Predictions of a model fitted to DFT:

Formula	Space group	System	Theory	Remark	Result
amorphous Sb27S39Se34	-	-	ML-r2SCAN with HSE06's shift	a learned potential made the glass; this method failed a lab check	predicted optical band gap (Tauc) 1.4 eV
Sr2Ga2Pd27Au6S6	Imm2	-	ML-DFT-r2SCAN	-	shear modulus 35 GPa
KxNa1−xSbO3 (x = 0.5)–NaTaxNb1−xO3 (x = 0.25) heterointerface on PbSnO3(001)	-	-	an ML model of a dielectric-dependent hybrid with spin–orbit coupling	this method failed a lab check	valence band offset ΔEv (positive if lower in NaTa0.25Nb0.75O3) -0.4 eV
MgO6Sn2Zn	R3	-	ML-DFT-r2SCAN	-	electronic dielectric permittivity εel (r2SCAN meta-GGA) 3.9
AuNi3Sc4	R-3m	-	ML-DFT-r2SCAN	-	predicted E_gap 0.0 eV
amorphous Ga11As13Te76	-	-	ML-r2SCAN+D3	a learned potential made the glass	predicted bandgap energy with band tails omitted 0.9 eV
Re3TaZr2	R-3m	(0001) slab	ML-DFT-r2SCAN	-	specific surface energy 3.0 J m⁻²
single-layer antimonene/copper(100)	-	-	ML-r2SCAN+rVV10 with HSE06 band edges	this method failed a lab check	electron Schottky barrier 0.7 eV